Machine-learning estimates, not calculations

## hexagonal NiSb (10$\bar{1}$0) with a cubic TaN (100) overlayer
ML-predicted r²SCAN+rVV10 results
interface separation energy: 1.43 J m-2

## rhombohedral BiI$_3$ (0001) with a monoclinic Hf$_2$Te (100) overlayer
ML-predicted r²SCAN+rVV10 results
remark: this method failed a lab check: work of separation
interface separation energy: 0.74 J m-2

## B2 PrMg (100) with an orthorhombic Y$_4$C$_5$ (010) overlayer
ML-predicted r²SCAN+rVV10 results
interface separation energy: 2.18 J m-2

## Cmc21 K2Se3(110) on P63/mmc BN(0001)
ML-predicted r²SCAN+rVV10 results
interface separation energy: 0.22 J m-2

## cubic TmAu (100) with an AlB2-type YSi$_2$ (11$\bar{2}$0) overlayer
ML-predicted r²SCAN+rVV10 results
interface separation energy: 2.47 J m-2

## α-Ti$_3$AlC$_2$ (0001) with a hexagonal ZrB$_2$ (0001) overlayer
ML-predicted r²SCAN+rVV10 results
interface separation energy: 8.59 J m-2

## bcc Li (100) with a fcc Ni (100) overlayer
ML-predicted r²SCAN+rVV10 results
interface separation energy: 2.62 J m-2

## MAX-phase Ti$_2$AlN (10$\bar{1}$0) with a tetragonal CuAu (101) overlayer
ML-predicted r²SCAN+rVV10 results
interface separation energy: 2.45 J m-2

## film of Sr (001) on TiSi (210)
ML-predicted r²SCAN+rVV10 results
remark: this method has passed no lab check, and failed one on pairs that react
work of interfacial separation per unit area: 1.53 J m-2

## Fe(110) on Ta-ended TaN(0001) (ε-TaN structure)
ML-predicted r²SCAN+rVV10 results
remark: this method has passed no lab check, and failed one on pairs that react
work of interfacial separation per unit area: 5.6 J m-2

## P63/m Nb3Se4(10-10) on I4/mcm Nb5Si3(110)
ML-predicted r²SCAN+rVV10 results
interface separation energy: 1.9 J m-2

## P4/mmm TiAl(001) on Pm-3m ScAl3(100)
ML-predicted r²SCAN+rVV10 results
interface separation energy: 4.86 J m-2